{"compound": "ScLuO4", "space_group": "C2/c", "system": "(010) slab, from the bulk band edges", "method": "ML-r2SCAN+U", "valence band maximum below the vacuum level [eV]": 6.5}
{"compound": "WGa2N4", "space_group": "Pna2_1", "system": "(010) slab, from the bulk band edges", "method": "ML-HSE06", "valence band maximum below the vacuum level [eV]": 6.7}